# Output of a DFT surrogate for real and hypothetical materials (not simulated directly)

When the a-SiO2/a-HfO2 heterostructure with a ternary oxide interlayer of 50 cation% Be and 50 cation% Na is calculated with ML-DFT (r2SCAN) (remark: a learned potential made the glass; this method failed a lab check; the HfO2 is largely crystalline), the threshold shift is -0.869 V.

We ran ML-DFT (r2SCAN) on amorphous SiO2/HfO2 with an oxide layer of 50% Lu and 50% Pa (remark: a learned potential made the glass; this method failed a lab check; the HfO2 is largely crystalline) and found that its threshold shift is -0.093 V.

We ran ML-DFT (r2SCAN) on amorphous SiO2/HfO2 with an oxide layer of 50% La and 50% P (remark: a learned potential made the glass; this method failed a lab check; the HfO2 is largely crystalline) and found that its threshold shift is -0.490 V.

We ran ML-DFT (r2SCAN) on the a-SiO2/a-HfO2 heterostructure with a ternary oxide interlayer of 75 cation% Lu and 25 cation% Ga (remark: a learned potential made the glass; this method failed a lab check; the HfO2 is largely crystalline) and found that its threshold shift is -0.171 V.

We ran ML-DFT (r2SCAN) on the a-SiO2/a-HfO2 heterostructure with a ternary oxide interlayer of 75 cation% Ag and 25 cation% B (remark: a learned potential made the glass; this method failed a lab check; the HfO2 is largely crystalline) and found that its threshold shift is -0.871 V.

We ran ML-DFT (r2SCAN) on the a-SiO2/a-HfO2 heterostructure with a ternary oxide interlayer of 75 cation% Ce and 25 cation% Sr (remark: a learned potential made the glass; this method failed a lab check; the HfO2 is largely crystalline) and found that its threshold shift is -0.592 V.

When the a-SiO2/a-HfO2 heterostructure with a ternary oxide interlayer of 75 cation% Tb and 25 cation% Pr is calculated with ML-DFT (r2SCAN) (remark: a learned potential made the glass; this method failed a lab check; the HfO2 is largely crystalline), the threshold shift is -0.470 V.

When the a-SiO2/a-HfO2 heterostructure with a ternary oxide interlayer of 50 cation% Eu and 50 cation% Sr is calculated with ML-DFT (r2SCAN) (remark: a learned potential made the glass; this method failed a lab check; the HfO2 is largely crystalline), the threshold shift is -0.844 V.

We ran ML-DFT (r2SCAN) on amorphous SiO2/HfO2 with an oxide layer of 50% Ca and 50% Sn (remark: a learned potential made the glass; this method failed a lab check; the HfO2 is largely crystalline) and found that its threshold shift is -0.467 V.

When the a-SiO2/a-HfO2 heterostructure with a ternary oxide interlayer of 75 cation% Ta and 25 cation% Dy is calculated with ML-DFT (r2SCAN) (remark: a learned potential made the glass; this method failed a lab check; the HfO2 is largely crystalline), the threshold shift is -0.148 V.

We ran ML-DFT (r2SCAN) on the a-SiO2/a-HfO2 heterostructure with a ternary oxide interlayer of 75 cation% Zr and 25 cation% Yb (remark: a learned potential made the glass; this method failed a lab check; the HfO2 is largely crystalline) and found that its threshold shift is -0.101 V.

When the a-SiO2/a-HfO2 heterostructure with a ternary oxide interlayer of 75 cation% P and 25 cation% Sn is calculated with ML-DFT (r2SCAN) (remark: a learned potential made the glass; this method failed a lab check; the HfO2 is largely crystalline), the threshold shift is -0.425 V.

We ran ML-DFT (r2SCAN) on the a-SiO2/a-HfO2 heterostructure with a ternary oxide interlayer of 50 cation% Sn and 50 cation% Na (remark: a learned potential made the glass; this method failed a lab check; the HfO2 is largely crystalline) and found that its threshold shift is -0.827 V.

When the a-SiO2/a-HfO2 heterostructure with a ternary oxide interlayer of 75 cation% Ho and 25 cation% Lu is calculated with ML-DFT (r2SCAN) (remark: a learned potential made the glass; this method failed a lab check; the HfO2 is largely crystalline), the threshold shift is -0.314 V.

We ran ML-DFT (r2SCAN) on amorphous SiO2/HfO2 with an oxide layer of 75% Na and 25% Pb (remark: a learned potential made the glass; this method failed a lab check; the HfO2 is largely crystalline) and found that its threshold shift is -1.461 V.

When the a-SiO2/a-HfO2 heterostructure with a ternary oxide interlayer of 75 cation% Ac and 25 cation% B is calculated with ML-DFT (r2SCAN) (remark: a learned potential made the glass; this method failed a lab check; the HfO2 is largely crystalline), the threshold shift is -0.541 V.

We ran ML-DFT (r2SCAN) on the a-SiO2/a-HfO2 heterostructure with a ternary oxide interlayer of 75 cation% Sc and 25 cation% Ca (remark: a learned potential made the glass; this method failed a lab check; the HfO2 is largely crystalline) and found that its threshold shift is -0.334 V.

When the a-SiO2/a-HfO2 heterostructure with a ternary oxide interlayer of 75 cation% Ga and 25 cation% Hg is calculated with ML-DFT (r2SCAN) (remark: a learned potential made the glass; this method failed a lab check; the HfO2 is largely crystalline), the threshold shift is -0.292 V.

When the a-SiO2/a-HfO2 heterostructure with a ternary oxide interlayer of 75 cation% Mo and 25 cation% Po is calculated with ML-DFT (r2SCAN) (remark: a learned potential made the glass; this method failed a lab check; the HfO2 is largely crystalline), the threshold shift is -0.629 V.

When the a-SiO2/a-HfO2 heterostructure with a ternary oxide interlayer of 50 cation% Ce and 50 cation% Sc is calculated with ML-DFT (r2SCAN) (remark: a learned potential made the glass; this method failed a lab check; the HfO2 is largely crystalline), the threshold shift is -0.382 V.

When the a-SiO2/a-HfO2 heterostructure with a ternary oxide interlayer of 75 cation% Nb and 25 cation% P is calculated with ML-DFT (r2SCAN) (remark: a learned potential made the glass; this method failed a lab check; the HfO2 is largely crystalline), the threshold shift is -0.325 V.

When the a-SiO2/a-HfO2 heterostructure with a ternary oxide interlayer of 50 cation% V and 50 cation% Mo is calculated with ML-DFT (r2SCAN) (remark: a learned potential made the glass; this method failed a lab check; the HfO2 is largely crystalline), the threshold shift is -0.240 V.

We ran ML-DFT (r2SCAN) on an amorphous SiO2/HfO2 gate stack with 10.9×10¹⁴ cations/cm² in its TmO_x dipole layer (remark: a learned potential made the glass; this method failed a lab check; the HfO2 is largely crystalline) and found that its threshold shift is -0.244 V.